Predictions of a model fitted to DFT (not first-principles results):

ML-r²SCAN + spin-orbit coupling predicts that C12H9ClN4Ti in C2/c has a CB spin-splitting coefficient α of 0.0000 eV Å.
ML-r²SCAN+rVV10 predicts that amorphous P53Se47 (remark: a learned potential made the glass) has a ⟨CN⟩ of 2.6.